Estimated by a model fitted to DFT

- hexagonal LiPd(10-10) covered by monoclinic NbAs2(001): surrogate r2SCAN+rVV10 work per unit area to separate the interface into two free surfaces 2.82 J/m²
- tetragonal SnO(001) covered by tetragonal TiAlN2(001) [rock salt (100)]: surrogate r2SCAN+rVV10 (remark: this method failed a lab check: work of separation) work per unit area to separate the interface into two free surfaces 0.8 J/m²
- rhombohedral SrCN2(11-20) covered by fcc Cu(110): surrogate r2SCAN+rVV10 (remark: this method failed a lab check: work of separation) work per unit area to separate the interface into two free surfaces 0.96 J/m²
- Im-3m Li(110) on I4/mmm Ba2PbO4(001): surrogate r2SCAN+rVV10 (remark: this method failed a lab check: work of separation) work per unit area to separate the interface into two free surfaces 1.69 J/m²
- tetragonal K2MgH4(001) covered by cubic SrN2O6(100): surrogate r2SCAN+rVV10 work per unit area to separate the interface into two free surfaces 0.32 J/m²
- P-4m2 InGaAs2(100) [zincblende (110)] on Pnma SnSe(100): surrogate r2SCAN+rVV10 work per unit area to separate the interface into two free surfaces 0.38 J/m²
- hexagonal Co(0001) covered by tetragonal Pd4S(100): surrogate r2SCAN+rVV10 work per unit area to separate the interface into two free surfaces 3.26 J/m²
- P-4m2 InGaAs2(100) [zincblende (110)] on P31c Ge3N4(10-10): surrogate r2SCAN+rVV10 work per unit area to separate the interface into two free surfaces 1.62 J/m²